1. Ni3In2Sn in P-6m2: ML-DFT-r2SCAN bulk modulus K 121 GPa
2. tetragonal HfIn3Ir12Sb2 in No. 115: ML-DFT-r2SCAN bulk modulus K 233 GPa
3. tetragonal PS2Sc6Se3 in No. 115: ML-DFT-r2SCAN bulk modulus K 94 GPa
4. orthorhombic Cr11Rh4Y3 in No. 65: ML-DFT-r2SCAN bulk modulus K 103 GPa